{"formula": "Ta₂VGeP₂", "sg": "P4/mmm, #123", "case": "paired Ge-on-V and V-on-Ge antisites, charge: 0", "xc": "ML-r2SCAN", "energy to exchange two nearby atoms [eV]": 2.35}
{"formula": "TiB₄O₂N₄", "sg": "P1̄, #2", "case": "oxygen-site vacancy (V_{O})", "xc": "an ML model of the study of a defect (r2SCAN, against HSE06's band edges)", "remark": "further charges may be stable", "defect's formation energy in mid-gap, under the growth that favours it [eV]": 2.08}
{"formula": "Cs₂GaAlTe₄", "sg": "C2, #5", "xc": "ML-HSE06", "electronic permittivity": 4.87}
{"formula": "amorphous Te89Mg11 oxynitride with 55% N", "xc": "ML-r2SCAN+rVV10", "remark": "a learned potential made the glass", "formation energy [eV/atom]": -0.56}
{"formula": "cobalt (0001) bonded to molybdenum monocarbide (101̄0)", "xc": "ML-r2SCAN+rVV10", "remark": "this method failed a lab check", "work of separation [J/m²]": 4.81}
{"formula": "SrMnO₂", "sg": "Cmc2₁, #36", "xc": "ML-r2SCAN", "electron effective mass [electron masses]": 0.43}
{"formula": "SrZr₂O₅", "sg": "Pbam, #55", "xc": "ML-r2SCAN", "formation energy [eV per atom]": -3.59}
{"formula": "amorphous Al40Si31Mg29 oxide", "xc": "an ML model of a learned potential", "density [g/cm³]": 2.67}
{"formula": "Ga2CuPdPt4", "sg": "Imma", "xc": "ML-r2SCAN", "plasma frequency [eV]": 4.91}
{"formula": "iron/Cd₂SeTe (110) metal-semiconductor junction", "xc": "ML-r2SCAN", "interface energy [J/m²]": 3.29}
{"formula": "Fm-3m ZrO2(110) on Fd-3m Fe3O4(100)", "xc": "ML-r2SCAN+rVV10", "remark": "this method failed a lab check", "work of separation [J/m²]": 2.12}
{"formula": "CsFeBeH₇", "sg": "P1̄, #2", "xc": "ML-r2SCAN", "predicted band gap [eV]": 2.88}
{"formula": "LaScSiO₅", "sg": "P4̄m2, #115", "case": "(001) facet", "xc": "ML-r2SCAN", "surface energy [J/m²]": 1.15}
{"formula": "Tl₄GeSiSe₆", "sg": "P1, #1", "case": "(11̄0) facet", "xc": "ML-r2SCAN", "surface energy [J/m²]": 0.13}
{"formula": "BaSe", "sg": "P6422", "xc": "ML-r2SCAN and r2SCAN+rVV10", "electronic permittivity": 5.08}
{"formula": "β-Al0.75In0.25GaO3/β-Al1.25In0.5Ga0.25O3 on β-Al2O3(001)", "xc": "an ML model of a dielectric-dependent hybrid + spin-orbit coupling", "remark": "this method failed a lab check", "electron barrier from the first layer into the second [eV]": -0.07}
{"formula": "Ge₃MoO₆", "sg": "R3̄, #148", "case": "neutral oxygen-site vacancy (V_{O}), O-rich chemical potentials", "xc": "ML-r2SCAN+U", "formation energy [eV]": 3.96}
{"formula": "Mo₃Ga (111)/platinum (100) interface, coincidence cell 4", "xc": "ML-r2SCAN+rVV10", "remark": "this method failed a lab check", "work of separation [J/m²]": 5.63}
{"formula": "Cr35Si5B16As8", "sg": "Pmmm", "xc": "ML-r2SCAN", "shear modulus [GPa]": 129}
{"formula": "antimony (0001) bonded to Pd-ended PdCoO₂ (0001)", "xc": "ML-r2SCAN+rVV10", "remark": "this method failed a lab check", "work of separation [J/m²]": 2.73}
{"formula": "Ca₆Sc₂O₉", "sg": "P3̄1m, #162", "case": "(0001) facet", "xc": "ML-r2SCAN", "surface energy [J/m²]": 1.19}
{"formula": "Sc₂HfN", "sg": "R3̄m, #166", "case": "neutral nitrogen-site vacancy (V_{N}), N-rich chemical potentials", "xc": "ML-r2SCAN", "formation energy [eV]": 4.59}
{"formula": "C₂₂H₁₀I₂F₄", "sg": "P1̄, #2", "xc": "ML-r2SCAN+rVV10", "bulk modulus [GPa]": 11.5}
{"formula": "Sb solute in Rh at 450 K", "xc": "ML-r2SCAN", "free energy of segregation to grain boundaries [eV]": -0.70}
{"formula": "MgCl₂", "sg": "P3̄m1, #164", "case": "chlorine-site vacancy (V_{Cl})", "xc": "ML-r2SCAN+rVV10 with HSE06 band edges", "remark": "further charges may be stable", "transition level above valence band (0/-1) [eV]": 5.59}
{"formula": "Ce(SO₄)₂·4H₂O", "sg": "Fddd, #70", "xc": "ML-r2SCAN and r2SCAN+rVV10", "electronic permittivity": 3.28}
{"formula": "α-Bi₄(P₂Se₆)₃", "case": "(110) facet", "xc": "ML-r2SCAN+rVV10", "surface energy [J/m²]": 0.29}
{"formula": "MoRh₅Ni₆", "sg": "Immm, #71", "xc": "ML-r2SCAN", "formation energy [eV per atom]": 0.00}
{"formula": "I41/amd Sn(101) on Imm2 SrSi6N8(100)", "xc": "ML-r2SCAN+rVV10 with HSE06 band edges", "remark": "this method failed a lab check", "electron barrier [eV]": 1.87}
{"formula": "non-crystalline Ti₀.₅₄Ge₀.₃₁Si₀.₁Ga₀.₀₅O₁.₉₇₅", "xc": "ML-r2SCAN+rVV10", "remark": "a learned potential made the glass", "Young's modulus [GPa]": 84}
{"formula": "LiH3As2O7", "sg": "C2/m", "case": "at 300 K", "xc": "ML-r2SCAN", "isotopically pure lattice thermal conductivity [W/(m K)]": 3.4}
{"formula": "non-crystalline Ti₀.₄₈Ge₀.₃₅La₀.₁₇O₁.₉₁₅", "xc": "ML-r2SCAN with HSE06's shift", "remark": "a learned potential made the glass; this method failed a lab check", "predicted Tauc gap [eV]": 4.37}